These calculated values have been blurred a little, so none is exact

H interstitial [+1] in Ga2O3 (space group C2/m) (β-phase) was studied in approximate r2SCAN, where its activation energy for migration (along [0 1 0]) equals 0.09 eV. The Ta_W-V_W complex in 2H-WS2 was studied in approximate HSE06 (remark: Ta_W–v_W(-3) may not be converged), where its thermodynamic charge transition level (-2/-3) from the valence band equals 0.91 eV. Within approximate HSE06, a nearest-neighbor pair of a V_B vacancy and carbon substituting for nitrogen in cubic BN (remark: C_N–v_B can rearrange into a lower defect) is found to have a binding energy (attraction positive) for C_N(0) + v_B(0) → C_N–v_B(0) of 1.9 eV. A vacant Ga site beside Cd at a Ga site in wurtzite GaN (space group P63mc) was studied in approximate HSE06 (remark: Cd_Ga–v_Ga(-4) may not be converged; Cd_Ga–v_Ga can rearrange into a lower defect), where its pair binding energy at total charge -4 equals -1.19 eV. P on Si's site next to Sb on Si's site in silicon was studied in approximate HSE06, where its +1/0 charge-state transition energy above the VBM equals 0.9 eV. Within approximate HSE06, a complex of a C atom occupying an O site and Zr at an Al site in α-Al2O3 (remark: C_O–Zr_Al(+7) has rearranged away from the named sites; C_O–Zr_Al(+7) may not be converged; C_O–Zr_Al(+5) may not be converged; the host may rearrange around C_O–Zr_Al(+5); the host may rearrange around C_O–Zr_Al(+7)) is found to have a +7/+5 transition level relative to the CBM (downward) of 7.55 eV. Within approximate HSE06, an extra H atom between lattice sites and the Ge-on-Al substitution on neighbouring sites in wurtzite AlN is found to have a binding energy with pair and constituents neutral of 3.27 eV. Within approximate HSE06, a vacancy on the Si sublattice and one S atom in place of a host C atom side by side in 4H-SiC (remark: S_C–v_Si can rearrange into a lower defect; v_Si can rearrange into a lower defect) is found to have a fixed-charge binding energy (q = +1) of 3.15 eV. The nearest-neighbour pair of C occupying one Si site and one B atom in place of a host Ge atom in SiGe, ordered as zinc blende (the real alloy is random) was studied in approximate HSE06 (remark: B_Ge–C_Si(-1) can rearrange into a lower defect; C_Si(0) can rearrange into a lower defect), where its binding energy in the neutral charge state equals -0.69 eV. C(O) diffusing via V(O) [-2] in HfO2 (polar orthorhombic) was studied in approximate HSE06, where its hopping barrier for long-range diffusion (along [0 0 1]) equals 3.87 eV. Within approximate HSE06, calcium replacing a zirconium atom paired with a Ta_Zr substitution in monoclinic ZrO2 (remark: the host may rearrange around Ca_Zr(0)) is found to have a binding energy in the neutral charge state of 3.59 eV. Within approximate r2SCAN, the 0 state of Mn_int in Hf0.5Zr0.5O2 in hafnia's polar orthorhombic form, with Hf and Zr in alternate (001) planes (unpaired electrons: 1) (remark: If the spin changes on the way, to 3 unpaired electrons, the barrier in r2SCAN could be as low as 1.76 eV; If the spin changes on the way, to 3 unpaired electrons, the barrier in HSE06 could be as low as 1.50 eV) is found to have a migration barrier (along [1 0 0]) of 2.16 eV. S(P) diffusing via V(P), q = +2 in zinc-blende InP was studied in approximate r2SCAN (remark: The guest and the vacancy have formal charges of one sign, so they may repel, and be kept together only by the definition), where its energy barrier for diffusion (excluding formation) (in all three dimensions) equals 2.2 eV. Within approximate r2SCAN, Mn on the Zr site paired with a Zr vacancy in ZrN (rock-salt) (remark: The lowest form has the vacancy as far from the guest as the definition allows, so they may repel, and be kept together only by the definition) is found to have a migration barrier (in all three dimensions) of 3.53 eV. A complex of Zr at a Si site and the Si vacancy in α-quartz SiO2 (space group P3221) was studied in approximate HSE06 (remark: Zr_Si–v_Si(-4) can rearrange into a lower defect; Zr_Si–v_Si(-4) has rearranged away from the named sites; Zr_Si–v_Si(-4) may not be converged; Zr_Si–v_Si can rearrange into a lower defect; v_Si(-4) may not be converged), where its binding energy (positive if they attract) (Zr_Si(0) + v_Si(-4) → Zr_Si–v_Si(-4)) equals 1.56 eV. Interstitially diffusing Ni in charge state +2 in YOF (space group R-3m) (rhombohedral, unpaired electrons: 2) was studied in approximate r2SCAN (remark: In r2SCAN the search met a form with two or more host atoms on other elements' sites, 2.5 eV under the path's top), where its kinetic barrier to long-range diffusion (within the (0 0 1) plane) equals 2.74 eV. The Bi_Ge-V_Ge complex in diamond-cubic Ge was studied in approximate HSE06, where its neutral-state association energy equals 2.57 eV. A nearest-neighbor pair of Zn substituting for Ga and substitutional Si on the Ga sublattice in cubic GaAs was studied in approximate HSE06, where its binding energy (positive if they attract) (Si_Ga(+1) + Zn_Ga(-1) → Si_Ga–Zn_Ga(0)) equals 0.78 eV. Within approximate HSE06, the S_O-V_Zn complex in wurtzite ZnO (remark: S_O–v_Zn can rearrange into a lower defect) is found to have a location of ε(0/-2) above the valence band edge of 1.62 eV. Within approximate r2SCAN, diffusing Fe interstitials with charge 0 in MgO (space group Fm-3m) (rock-salt, unpaired electrons: 2) is found to have a migration barrier (in all three dimensions) of 0.38 eV. Within approximate HSE06, a N vacancy beside a C_Si substitution in β-Si3N4 (remark: C_Si–v_N can rearrange into a lower defect) is found to have a E_B (neutral) of 2.44 eV. Within approximate HSE06, Ti on Hf's site next to interstitial H in HfSiO4 (space group I41/amd) is found to have a E(-2/-3) − E_VBM of 6.59 eV. The +2 state of Mo_int in GeO2 (space group P42/mnm) (rutile, unpaired electrons: 2) was studied in approximate r2SCAN, where its activation energy for migration (along [0 0 1]) equals 1.76 eV. Within approximate HSE06, a complex of aluminum in place of one scandium atom and zirconium at a scandium site in bixbyite Sc2O3 is found to have a binding energy of the complex formed via Al_Sc(0) + Zr_Sc(-1) → Al_Sc–Zr_Sc(-1) of -0.37 eV.